formula, symmetry, system, theory, remark, result
"barium-germanium-sulfur glass (6 at.% Ba, 31 at.% Ge and 63 at.% S)", -, -, ML-r2SCAN+rVV10, a learned potential made the glass, volumetric mass density 3.00 g cm⁻³
SrV₈O₁₈, P2/c, -, ML-HSE, -, clamped-ion dielectric permittivity ε(∞) 4.98
ordered Sr₀.₅Ca₀.₅Se, P4/nmm, "Br substitutional on Se (BrSe), at the chemical potential limit most favorable to the defect", ML-r2SCAN+rVV10 with HSE06 band edges, further charges may be stable, formation energy with the Fermi level at midgap -1.15 eV
Sc(0001) contact to antimonene monolayer, -, -, ML-r2SCAN+rVV10, -, rigid work of separation 3.53 J/m2
ordered Mg₀.₈Zn₀.₂S, I-4, -, ML-r²SCAN, without LO-TO splitting, top zone-centre optical mode 356 cm⁻¹
Ni₂Ga₂Ge₂O₉, P-3c1, -, ML-r2SCAN+U, -, shear modulus μ 107 GPa
Ag₃Bi₃ZrS₈ (11-20) surface, R-3m, -, ML-r2SCAN+rVV10, -, IP 5.15 eV
CaPt₄Sn, F-43m, -, ML-r²SCAN, -, shear modulus μ 48.2 GPa
Al-Ti-O glass (cation ratio Al:Ti = 64:36), -, -, ML-r2SCAN+rVV10, a learned potential made the glass, volumetric mass density 3.50 g cm⁻³
In-Zn-Si-Sn-O glass (cation ratio In:Zn:Si:Sn = 52:23:13:12), -, -, ML-r2SCAN+rVV10, a learned potential made the glass, energy of formation from the elements -1.92 eV atom⁻¹
HgInSI, P3m1, -, ML-r2SCAN+rVV10, -, effective mass of holes 0.58 m_0
PbSnO₃/KTaO₃ interface grown on SrHf₀.₂₅Sn₀.₇₅O₃(001), -, -, an ML model of a dielectric-dependent hybrid + spin-orbit coupling, this method failed a lab check, valence-band edge of PbSnO₃ above that of KTaO₃ 0.48 eV
Cs₂SnGeBr₆ (110) surface, Fm-3m, -, ML-r²SCAN, -, IP 5.13 eV
Ge(001)–NbC interface, -, -, ML-r2SCAN with HSE06 band edges, this method failed a lab check, electron Schottky barrier 0.56 eV
CaIr₄In₂Sn₄, I-42m, -, ML-r²SCAN, -, predicted energy band gap 0.07 eV
PbHfO₃/Sr₀.₅Pb₀.₅Hf₀.₇₅Ti₀.₂₅O₃ interface grown on KTaO₃(001), -, -, an ML model of a dielectric-dependent hybrid + spin-orbit coupling, this method failed a lab check, valence-band edge of PbHfO₃ above that of Sr₀.₅Pb₀.₅Hf₀.₇₅Ti₀.₂₅O₃ -0.15 eV